Surrogate-model predictions for possibly hypothetical materials:

With an ML model of a dielectric-dependent hybrid + spin-orbit coupling, we obtain for the interface of CaTiO₃ with K₀.₅Ag₀.₅Nb₀.₅Sb₀.₅O₃ (substrate: CaSn₀.₂₅Ti₀.₇₅O₃(001)) (remark: this method failed a lab check) a valence band step from K₀.₅Ag₀.₅Nb₀.₅Sb₀.₅O₃ to CaTiO₃ of -0.15 eV.